| Crystal | Functional | Remark | n-type Schottky barrier height [eV] |
|---|---|---|---|
| TaV2 on ZnTe(110) | ML-r²SCAN with HSE06 band edges | this method failed a lab check | 0.9 |
| Pd2B/Ge(110) Schottky junction | ML-r²SCAN with HSE06 band edges | this method failed a lab check | 0.6 |
| YGa2 on ZnO(000-1) | ML-r²SCAN with HSE06 band edges | this method failed a lab check | 0.0 |
| V2Ga5 on AlN(0001) | ML-r²SCAN with HSE06 band edges | this method failed a lab check | 2.8 |